Estimates, from a fitted model

For each compound: ML-estimated Youngs modulus [GPa]; ML-estimated bulk modulus B [GPa]; ML-estimated enthalpy of formation [eV/atom]; ML-estimated average volume per atom [Å³]
Al0.9975S0.0025 is 76, 77, -0.06, 16.58
Mn9Ho2Ta7BiO31 is 170, 154, -2.75, 12.16
Sc3Zr2Cl3N2 is 110, 74, -2.06, 17.33
Ba2MnNiH2 is 39, 31.1, -0.34, 21.7
Pr2SrAl2O7 is 250, 165, -3.60, 11.83
Zr4Sc6Ni13Sb13 is 150, 106, -0.78, 19.05
FeAu2 is 120, 152, 0.03, 15.63
CdGe3Te4 is 51, 39.2, -0.24, 27.6
Cu0.8Ag0.2 is 120, 132, 0.03, 12.87
Pd0.12Rh0.88 is 320, 254, 0.00, 13.88
ZnGaNi6O2 is 170, 181, -0.68, 10.89
HfNiSb is 160, 131, -0.67, 17.40
TaNbRu2O8 is 240, 242, -2.14, 11.03
Ti2Sn0.95Se0.05C is 220, 154, -0.78, 14.73
NdP7Pd2O23 is 73, 41.1, -2.20, 13.46
Ti0.306Zr0.054V0.21Ta0.43C [Fm-3m, No. 225] is 490, 278, -0.79, 10.64
Y0.94Zr0.06B6 is 200, 168, -0.44, 9.78
Co3Hf is 170, 179, -0.31, 12.90
Zr0.6Cr2.4 is 180, 162, 0.00, 14.09
Ba2GdYSe5 is 64, 48.0, -2.22, 29.8
CaPdP2 is 110, 88, -0.88, 18.67
Sr6Ho6Ru2O19 is 170, 138, -3.20, 14.13
Mo0.92W0.08 is 340, 273, -0.02, 15.52
Al1.14Co0.86 is 240, 155, -0.48, 13.00